Estimates for ideal, clean interfaces

[estimated r²SCAN+rVV10] P6_3/mmc V2AlC(0001) deposited on P6_3/mmc Re(0001): work per unit area to separate the interface into two free surfaces = 5.94 J m-2
[estimated r²SCAN+rVV10] V(110) coating on Ti-terminated CaTiO3(010) (remark: this method failed a lab check: a work of adhesion's change between two substrates): reversible work per unit area to separate the interface into two free surfaces = 2.82 J m-2
[estimated r²SCAN+rVV10] Fm-3m NbN(100) deposited on Fm-3m DyH2(110): work per unit area to separate the interface into two free surfaces = 1.73 J m-2
[estimated r²SCAN+rVV10] Pm-3m SrMg(110) deposited on Pm-3m RbAu(100) (remark: this method failed a lab check: work of separation): work per unit area to separate the interface into two free surfaces = 1.09 J m-2
[estimated r²SCAN+rVV10] Sr(001) coating on BaO-terminated BaSnO3(001) (remark: this method failed a lab check: a work of adhesion's change between two substrates): reversible work per unit area to separate the interface into two free surfaces = 0.88 J m-2
[estimated r²SCAN+rVV10] La(001) coating on Si-terminated Mo3Si(110) (remark: this method has passed no lab check, and failed one on pairs that react): reversible work per unit area to separate the interface into two free surfaces = 2.76 J m-2
[estimated r²SCAN+rVV10] Pm-3m VRh3(100) on Fm-3m Ag(100): work per unit area to separate the interface into two free surfaces = 3.24 J m-2
[estimated r²SCAN+rVV10] F-43m InAs(110) deposited on R3m CsGeI3(11-20): work per unit area to separate the interface into two free surfaces = 0.32 J m-2
[estimated r²SCAN+rVV10] F-43m InP(100) deposited on P6_3/mmc SrCuAs(10-10): work per unit area to separate the interface into two free surfaces = 1.35 J m-2
[estimated r²SCAN+rVV10] P6_3/mmc Hf(10-11) deposited on P2_1/c Ca3WO6(10-1) (remark: this method failed a lab check: work of separation): work per unit area to separate the interface into two free surfaces = 2.53 J m-2
[estimated r²SCAN+rVV10] P4/nmm TaMoN(001) on P-6m2 TaN(10-11): work per unit area to separate the interface into two free surfaces = 2.83 J m-2
[estimated r²SCAN+rVV10] R-3m PdCoO2(01-12) deposited on I-42m Cu2CdSiTe4(110) (remark: this method failed a lab check: work of separation): work per unit area to separate the interface into two free surfaces = 0.87 J m-2
[estimated r²SCAN+rVV10] Pm-3m TiRu(111) deposited on Pnma SrCaSn(001) (remark: this method failed a lab check: work of separation): work per unit area to separate the interface into two free surfaces = 2.24 J m-2
[estimated r²SCAN+rVV10] Fm-3m Co2FeAl(111) deposited on Fm-3m HfO2(110) (remark: this method failed a lab check: work of separation): work per unit area to separate the interface into two free surfaces = 2.12 J m-2
[estimated r²SCAN+rVV10] Pm-3m BaZrO3(100) deposited on Fd-3m Ge(100): work per unit area to separate the interface into two free surfaces = 1.47 J m-2
[estimated r²SCAN+rVV10] Pm-3m Sc3InN(110) on P213 CoSi(100): work per unit area to separate the interface into two free surfaces = 2.81 J m-2
[estimated r²SCAN+rVV10] Fm-3m LaSb(100) on Pna21 CdP2(100) (remark: this method failed a lab check: work of separation): work per unit area to separate the interface into two free surfaces = 0.78 J m-2
[estimated r²SCAN+rVV10] I4/mcm CoSn2(110) deposited on Fm-3m ScAs(100): work per unit area to separate the interface into two free surfaces = 1.01 J m-2
[estimated r²SCAN+rVV10] Fm-3m Co(100) deposited on Cmc2_1 Bi2GeO5(110) (remark: this method failed a lab check: work of separation): work per unit area to separate the interface into two free surfaces = 1.02 J m-2
[estimated r²SCAN+rVV10] C2/m Ga4GeO8(20-1) deposited on Fm-3m Li2Te(111): work per unit area to separate the interface into two free surfaces = 0.59 J m-2
[estimated r²SCAN+rVV10] P6_3/mmc Na3P(10-10) deposited on Pmc2_1 ScAlN2(100) [wurtzite (11-20)]: work per unit area to separate the interface into two free surfaces = 0.78 J m-2
[estimated r²SCAN+rVV10] Im-3m Ta(110) deposited on P-6m2 WN(10-10): work per unit area to separate the interface into two free surfaces = 4.09 J m-2
[estimated r²SCAN+rVV10] Na(110) coating on Mo2C(110) (remark: this method has passed no lab check, and failed one on pairs that react): reversible work per unit area to separate the interface into two free surfaces = 1.38 J m-2
[estimated r²SCAN+rVV10] Ta(110) on ZrO2(110) (polar orthorhombic hafnia structure) (remark: this method failed a lab check: a work of adhesion's change between two substrates): reversible work per unit area to separate the interface into two free surfaces = 2.38 J m-2
[estimated r²SCAN+rVV10] CuPd(110) coating on N-terminated Ta2N(−12−11) (remark: this method has passed no lab check, and failed one on pairs that react): reversible work per unit area to separate the interface into two free surfaces = 3.37 J m-2
[estimated r²SCAN+rVV10] Fd-3m LaMg2(111) deposited on P4/mmm TiAl(001): work per unit area to separate the interface into two free surfaces = 2.6 J m-2
[estimated r²SCAN+rVV10] Pm-3m HfRu(100) deposited on P4_132 Mo3Al2C(100): work per unit area to separate the interface into two free surfaces = 4.85 J m-2
[estimated r²SCAN+rVV10] Cmcm Nb2B3(111) deposited on Fm-3m Cu(111): work per unit area to separate the interface into two free surfaces = 3.1 J m-2
[estimated r²SCAN+rVV10] Im-3m Na(100) deposited on R-3m B(10-11) (remark: this method failed a lab check: work of separation): work per unit area to separate the interface into two free surfaces = 1.74 J m-2
[estimated r²SCAN+rVV10] P6_3/mmc NiSb(10-11) deposited on Fm-3m KBr(110) (remark: this method failed a lab check: work of separation): work per unit area to separate the interface into two free surfaces = 0.63 J m-2
[estimated r²SCAN+rVV10] P6_422 TaSi2(0001) deposited on Pm-3m SmRh(111): work per unit area to separate the interface into two free surfaces = 3.88 J m-2
[estimated r²SCAN+rVV10] Fm-3m VN(100) on P-1 Nb2Se9(001) (remark: this method failed a lab check: work of separation): work per unit area to separate the interface into two free surfaces = 0.77 J m-2